Estimates, from a fitted model

# ML-estimated formation enthalpy [eV/atom]; ML-estimated highest phonon frequency [cm⁻¹]; ML-estimated melting temperature T_m [K]
Rb₆SeI₄ | -1.6, 113, 938
As₂Ga (P4/mmm, tetragonal) | -0.27, 291, 998
Nd₂CI₂ | -1.2, 444, 1413
LuB₅Ru | -0.58, 972, 2446
V₂PrClO₆ | -2.8, 963, 1340
Sr₃I₂ | -1.3, 128, 1183
MgLiF₃ | -3.6, 541, 1185
Gd0.98Eu0.02CoO2.968 | -2.6, 667, 2016